Machine-learned estimates follow: all values approximate what the named method would give, and none is a calculation or measurement. Some random noise has been added.

Within the ML-HSE06 approximation, the pair binding energy (energy of the isolated neutral defects minus that of the neutral pair) for an extra Li atom between lattice sites as a nearest neighbour of a single Sr atom replacing Si in Si (Fd-3m) takes the value 2.0 eV.
For the Ti_i defect placed at the RhSi (FeSi type)-on-Ge(001) interface (remark: an idealized interface), the minimum segregation energy (interface minus semiconductor interior, at the most favourable site) at the ML-r2SCAN level of theory is about -3.11 eV.
In the case of Ti at an interstitial site directly beside Ta at a site normally held by Si in silicon, the neutral complex binding energy from ML-HSE06 is 1.7 eV.
Turning to a complex of the V_O defect and one Zr atom in place of a host Ge atom at nearest-neighbour separation in GeO2 (P3121), the ML-HSE06 neutral-pair binding energy (positive when the pair is more stable than its separate neutral parts) amounts to -0.4 eV.
The ML-HSE06 functional places the pair binding strength (energy by which the neutral pair lies below its separate neutral constituents) for a single Co interstitial with the Cu_i defect as its nearest neighbour in bixbyite Sc2O3 at 1.1 eV.
Based on ML-HSE06, the complex binding energy (sum of the two neutral formation energies minus that of the neutral pair) for the nearest-neighbour pair of the Ta_i defect and Mo at an interstitial site in Ge (Fd-3m) is estimated at 1.5 eV.
The value we adopt for the ML-HSE06 pairwise binding energy of one C atom in place of a host Ge atom next to one Zn atom in an interstitial position in SiGe, ordered as zinc blende (the real alloy is random) (remark: all defects neutral) is 0.64 eV.
Note that the ML-r2SCAN+rVV10 work of separation for Ti2N(111) (anti-rutile structure) coated with Nb(110), with B impurities at 2.3e14 cm⁻² at the boundary (remark: this method has passed no lab check, and failed one on pairs that react) is 3.9 J/m2.
The ML-r2SCAN+rVV10 functional places the relaxed work of separation (cost per unit area of detaching the film, with the impurity on the more favourable face) for the Sn(100)/V-ended V2AlC(0001) (211 MAX structure) junction incorporating 7.8 atoms/nm² of Zr (remark: this method has passed no lab check, and failed one on pairs that react) at about 3.17 J/m2.
If you need the pair binding strength (energy by which the neutral pair lies below its separate neutral constituents) for the nearest-neighbour pair of an interstitial C atom and a single Cr interstitial in zinc-blende GaP, ML-HSE06 gives 2.80 eV.
ML-r2SCAN segregation energy (negative when the best interface site is more stable than a site inside the semiconductor) for Zn substituting for Si at the plane of contact between Ba and Si(001) (remark: an idealized interface): -2.18 eV.
The pair dissociation energy (energy needed to split the neutral pair into isolated neutral defects) for an adsorbed C atom adjacent to the Sc-on-Mo substitution in monolayer MoS2, according to ML-HSE06, is 1.32 eV.
